Within ML-DFT (r2SCAN), Ti<sub>6</sub>HgIn (Pm-3) is found to have a G of 67 GPa.
amorphous Hf<sub>28.6</sub>Al<sub>7.5</sub>Si<sub>3.1</sub>O<sub>32.8</sub>N<sub>28</sub> was studied in ML-r2SCAN with HSE06's shift (remark: a learned potential made the glass; this method failed a lab check), where its estimated optical band gap E<sub>g</sub> from the Tauc plot equals 3.54 eV.
The (001) facet of RaSr<sub>2</sub>Al<sub>8</sub>Au<sub>2</sub> (C2) was studied in ML-DFT (r2SCAN), where its specific surface energy equals 0.71 J/m2.
monolayer SnO supported on W(110) was studied in ML-r2SCAN+rVV10 with HSE06 band edges (remark: this method failed a lab check), where its n-type barrier height equals 1.75 eV.
Within ML-DFT (r2SCAN), TbHf2In15Ir3 (R3m) is found to have a free-carrier plasma frequency of 2.75 eV.
Within ML-r2SCAN+rVV10, YTlSnTe<sub>3</sub> (P2<sub>1</sub>/m) is found to have a CBM effective mass of 0.43 m₀.
Within ML-DFT-PBEsol, the (111) facet of CuAg<sub>8</sub>P<sub>8</sub>Rh<sub>7</sub> (F-43m) is found to have a specific surface energy of 0.96 J/m2.
amorphous La<sub>11.3</sub>Ta<sub>9.6</sub>Zr<sub>9.6</sub>Y<sub>3.8</sub>O<sub>65.8</sub> was studied in ML-DFT (r2SCAN) (remark: a learned potential made the glass), where its static dielectric constant equals 22.3.